| Compound | Space group | Method | Rigidity modulus [GPa] |
|---|---|---|---|
| tetragonal Mg<sub>4</sub>La<sub>8</sub>Ba<sub>5</sub>O<sub>21</sub> | I4/m | ML-r²SCAN | 56 |
| monoclinic Zr<sub>3</sub>ThCa<sub>4</sub>As<sub>6</sub>P<sub>2</sub> | P2<sub>1</sub> | ML-r²SCAN | 46.5 |